tungsten dioxydichloride (space group Cc, #9); ML-r²SCAN+rVV10 shifted to the HSE06 gap; refractive index at 589 nm 2.30
CaSc2PuO6 (space group R3); ML-r²SCAN shifted to the HSE06 gap; refractive index at 589 nm 2.00
KMnCl3 (space group Pm-3m); ML-r²SCAN+U+rVV10 shifted to the HSE06 gap; refractive index at 589 nm 1.76
ordered Cs₀.₅K₀.₅FeCl₄ (space group C2/m, #12); ML-r²SCAN+U+rVV10 shifted to the HSE06 gap; refractive index at 589 nm 1.74
Li₄InAg₅Te₃Se₂ (space group Ibam, #72); ML-r²SCAN shifted to the HSE06 gap; refractive index at 589 nm 3.31
AgFeSnO4 (space group Pnma); ML-r²SCAN shifted to the HSE06 gap; refractive index at 589 nm 2.35
KBaNbSe₄ (space group R3c, #161); ML-r²SCAN+rVV10 shifted to the HSE06 gap; refractive index at 589 nm 2.81
Rb₆Ga₆Te₃Mo₉O₄₄ (space group P1̄, #2); ML-r²SCAN shifted to the HSE06 gap; refractive index at 589 nm 1.95
ordered Cs₀.₅Rb₀.₅SbP₂ (space group C2, #5); ML-r²SCAN+rVV10 shifted to the HSE06 gap; refractive index at 589 nm 3.24
La₂Ag₂O₂TeS (space group P4mm, #99); ML-r²SCAN shifted to the HSE06 gap; refractive index at 589 nm 2.85
dirubidium selenate (space group Cmcm, #63); ML-r²SCAN shifted to the HSE06 gap; refractive index at 589 nm 1.61
Ba₂InSbC (space group P2₁/m, #11); ML-r²SCAN+rVV10 shifted to the HSE06 gap; refractive index at 589 nm 3.77
C₁₃Br₁₁ClF₃NO₂ (space group P1̄, #2); ML-r²SCAN+rVV10 shifted to the HSE06 gap; refractive index at 589 nm 1.93
Na₂CaGeO₄ (space group I4̄, #82); ML-r²SCAN shifted to the HSE06 gap; refractive index at 589 nm 1.65
CdHSF (space group P-421c); ML-r²SCAN+rVV10 shifted to the HSE06 gap; refractive index at 589 nm 2.03
LiSbO3 (space group P4/mbm); ML-r²SCAN shifted to the HSE06 gap; refractive index at 589 nm 1.90
Sr₄Lu₄Mg₁₂TaSb₃O₃₂ (space group Cmmm, #65); ML-r²SCAN shifted to the HSE06 gap; refractive index at 589 nm 1.87
V9Cd2TeO6F23 (space group P-1); ML-r²SCAN+U shifted to the HSE06 gap; refractive index at 589 nm 1.97
Na₃BeAlHf₂O₈ (space group P2₁2₁2, #18); ML-r²SCAN shifted to the HSE06 gap; refractive index at 589 nm 1.82
CaIrCl₆ (space group C2/m, #12); ML-r²SCAN+rVV10 shifted to the HSE06 gap; refractive index at 589 nm 1.95
colquiriite-type lithium strontium aluminum fluoride; ML-r²SCAN shifted to the HSE06 gap; refractive index at 589 nm 1.38
BiYS3 (space group P21/m); ML-r²SCAN shifted to the HSE06 gap; refractive index at 589 nm 3.05
Mn₂TeBr₂ (space group R3̄m, #166); ML-r²SCAN+rVV10 shifted to the HSE06 gap; refractive index at 589 nm 2.58
ordered YMo₀.₇₅W₀.₂₅N₃ (space group P1̄, #2); ML-r²SCAN shifted to the HSE06 gap; refractive index at 589 nm 3.04
BiS₂Br₂ (space group C2/m, #12); ML-r²SCAN+rVV10 shifted to the HSE06 gap; refractive index at 589 nm 2.67
Cs₂CdAsP₃O₁₂ (space group Pnma, #62); ML-r²SCAN shifted to the HSE06 gap; refractive index at 589 nm 1.62
Ba2ZnAsP (space group P21/m); ML-r²SCAN+rVV10 shifted to the HSE06 gap; refractive index at 589 nm 3.65
Ac₄MnOS₆ (space group P6₃mc, #186); ML-r²SCAN shifted to the HSE06 gap; refractive index at 589 nm 2.51
C35H24Mg2N2O14 (space group P-1); ML-r²SCAN+rVV10 shifted to the HSE06 gap; refractive index at 589 nm 1.86
YPuScTl₃S₆ (space group C2/m, #12); ML-r²SCAN+rVV10 shifted to the HSE06 gap; refractive index at 589 nm 2.71
Sc₂ZrF₁₁ (space group Ibam, #72); ML-r²SCAN shifted to the HSE06 gap; refractive index at 589 nm 1.65
ZrGa₂Sb₄O₁₅ (space group Ia3̄, #206); ML-r²SCAN+U shifted to the HSE06 gap; refractive index at 589 nm 2.01